These notes report only estimates from a machine-learned model of what the named methods would give, not calculations or measurements. Some random noise has been added.

In the case of interstitial Li at the Ge(110) face beneath a layer of Y3Si5 (remark: an idealized interface), the interface segregation energy (lowest-energy interface site minus semiconductor bulk site) from ML-predicted r2SCAN is -1.1 eV.
The interstitial-to-cluster binding energy for a vacancy whose nearest neighbours include four Sn in germanium after capturing F at an interstitial site (remark: all defects neutral), according to ML-predicted HSE06, is 1.6 eV.
When Te substituting for O paired with interstitial Mn at nearest-neighbour distance in rutile GeO2 is treated with ML-predicted HSE06, the association energy (energy released on pairing, with all species neutral) is -0.8 eV.
ML-predicted r2SCAN+rVV10 puts the work of separation (relaxed, with the impurity staying on whichever surface gives the lower energy) for fluorite-type CoSi2(110) coated with Bi(0001), with an amount of C equivalent to 1.29 ML at the boundary (remark: this method has passed no lab check, and failed one on pairs that react) at 0.5 J/m2.
If ML-predicted r2SCAN+rVV10 is used for Nb(110) on B-ended CuAl2-type Ta2B(001) with 7.5e14 atoms/cm² of O between them (remark: this method has passed no lab check, and failed one on pairs that react), the resulting relaxed work of separation (cost per unit area of detaching the film, with the impurity on the more favourable face) is about 2.63 J/m2.
For a system consisting of the Sr(001)/Ti-ended Ti5Si3(0001) (Mn5Si3 structure) interface with O at a coverage of 1.00 ML (remark: this method has passed no lab check, and failed one on pairs that react), the ML-predicted r2SCAN+rVV10 work of separation is about 1.7 J/m2.
The ML-predicted r2SCAN functional places the interface segregation energy (referenced to the dopant inside the semiconductor, negative if the best interface site attracts it) for the MoAl5/Si(111) heterointerface hosting one Ru atom in an interstitial position (remark: an idealized interface) at -3.2 eV.
The work of adhesion (energy per area to part the interface into relaxed surfaces, leaving the impurity where the energy is lower) for a layer of Pt3Sn(111) on a substrate of rutile-type MgF2(101) with an amount of S equivalent to 0.88 ML sandwiched between them (remark: not checked against measurements), according to ML-predicted r2SCAN, is 0.04 J/m².
